Surrogate-model predictions for real and hypothetical materials (not calculations)

[ML-r²SCAN] (101)-oriented K₂O₂Zn surface (No. 72): surface energy per unit area = 0.49 J/m^2